Estimates, from a fitted model

# ML-estimated cell parameter a [ångströms]; ML-estimated elastic modulus E [GPa]
Nb$_{0.3}$Cr$_{0.7}$ [#229] is 6.290, 216
NaTa(CO$_{3}$)$_{3}$ [#188] is 7.39, 49.8
Co$_{0.62}$Al$_{2.38}$O$_{4}$ [#227] is 7.66, 296
V$_{0.783}$CoSbP$_{0.087}$ [#216] is 6.90, 171
NbCuGe [I4/mmm] is 4.484, 205
V$_{4}$Ir$_{2}$O [#227] is 9.27, 263
Rb$_{2}$Si$_{3}$OF$_{12}$ [#166] is 8.76, 34.5
YbSn$_{8}$Cu$_{4}$ [#139] is 7.59, 84
Pb$_{0.87}$Sr$_{0.13}$Se [#225] is 6.39, 65
Li$_{0.09}$Na$_{0.66}$Mg$_{0.1}$Sb$_{0.9}$Ti$_{0.25}$O$_{3}$ [#221] is 7.95, 144
PtSbIr [P4/nmm] is 4.044, 174
MgIn$_{2}$ [#194] is 4.499, 29.9
CoH12PtCl6O6 [#148] is 8.59, 26.6
Ba$_{2}$ScO$_{3}$NiP [#129] is 4.165, 112
LiErS$_{2}$ [#166] is 3.956, 81
LiNi6Sb4 [P-6m2] is 6.58, 133
BaHo2S4 [Fd-3m] is 9.46, 82
NaAlVP$_{2}$O$_{11}$ [#178] is 7.67, 76
Co0.4Mn0.6Cr2O4 [Fd-3m] is 8.86, 192
Sr2DySbO6 [Fm-3m] is 7.46, 188
NdMgSbO [P4/nmm] is 4.258, 96
Pb$_{0.552}$Cd$_{0.2512}$Hg$_{0.0218}$Sr$_{0.175}$F$_{2}$ [#225] is 6.094, 65
Ce$_{2}$PdB$_{12}$ [#125] is 6.63, 325
GdZrN [I4/mmm] is 3.639, 161
Ba$_{0.44}$Sr$_{2.56}$V$_{2}$O$_{8}$ [#166] is 6.222, 94
DyNLa [#191] is 3.944, 106
Er$_{2}$Ni$_{12}$Sb$_{7}$ [#176] is 8.10, 148
MoCuZn [#186] is 3.597, 202
anti-Th3P4-type Bi$_{3}$Gd$_{4}$ is 9.64, 74
Mn$_{0.7}$Fe$_{2.3}$Sn [#194] is 5.874, 138
Ti$_{2}$LaO$_{2}$ [#139] is 3.753, 171
Na$_{0.007}$Ag$_{0.343}$Bi$_{0.55}$I$_{2}$ [#227] is 10.33, 18.8